Output of a DFT surrogate for possibly hypothetical materials:

According to ML-r2SCAN+rVV10, the Fr2ThTa6O14F9(001) surface (space group P21212) has a surface energy per unit area of 0.4 J m-2.